Predictions of a model fitted to DFT:

formula & symmetry & case & functional & surface energy σ [J m-2] \\
\hline
Sc2GeS4 & Pnma & (101) surface & ML-DFT (r2SCAN) & 0.49 \\